Ru(0001) on Li2O(110) (antifluorite structure)
functional: ML-r²SCAN+rVV10
remark: this method failed a lab check
work of interfacial separation per unit area: 1.26 J/m2

W(110) on B-ended VB2(0001) (aluminium diboride structure)
functional: ML-r²SCAN+rVV10
remark: this method failed a lab check
work of interfacial separation per unit area: 5.74 J/m2

Pd(111) on MoSi-ended Mo3Si(001) (A15 structure)
functional: ML-r²SCAN+rVV10
remark: this method failed a lab check
work of interfacial separation per unit area: 4.40 J/m2

Pt(001)/OsB2(110)
functional: ML-r²SCAN+rVV10
remark: this method failed a lab check
work of interfacial separation per unit area: 4.46 J/m2

In(101)/LaPO4(010)
functional: ML-r²SCAN+rVV10
remark: this method failed a lab check
work of interfacial separation per unit area: 0.38 J/m2

Cu(111) on ZrO2(210) (polar orthorhombic hafnia structure)
functional: ML-r²SCAN+rVV10
remark: this method failed a lab check
work of interfacial separation per unit area: 1.08 J/m2

Al(111) on ZrO2(001) (baddeleyite structure)
functional: ML-r²SCAN+rVV10
remark: this method failed a lab check
work of interfacial separation per unit area: 1.34 J/m2

Ru(0001)/CaSnO3(001)
functional: ML-r²SCAN+rVV10
remark: this method failed a lab check
work of interfacial separation per unit area: 2.27 J/m2